Machine-learning estimates, not calculations

| compound | symmetry | system | method | result |
|---|---|---|---|---|
| C | - | Re on the C site paired with a C vacancy carrying total charge -2, diamond-cubic | ML-estimated HSE06 | diffusion barrier 7.54 eV |
| 4H-SiC | - | C-site Nb with an adjacent C vacancy in the +1 charge state | estimated HSE06 | long-range migration barrier 4.67 eV |
| gallium monophosphide (GaP) | F4̄3m | interstitial vanadium diffusion, zinc-blende, q=+1 | ML-estimated DFT-r2SCAN | migration barrier 1.03 eV |
| β-Ga2O3 | - | Cr_int [+4] | ML-predicted r2SCAN | hopping barrier for long-range diffusion 1.19 eV |